# Surrogate-model predictions for real and hypothetical materials

When Sc3RuC4 on β-Ga2O3(-201) is calculated with ML-DFT-r2SCAN, the interface energy E_int is -3.66 J/m2.
We ran ML-r2SCAN+rVV10 with HSE06 band edges on CoSi(100) deposited on ZnO(0001)B, fit 2 (remark: this method failed a lab check) and found that its φBn is 0.07 eV.
We ran ML-r2SCAN+rVV10 on the (110) surface of YSeBr (P2_13) and found that its valence band maximum below the vacuum level is 6.56 eV.
We ran ML-DFT-r2SCAN on the (110) surface of Th3P4-type U3Sb4 and found that its E_surf is 0.94 J/m2.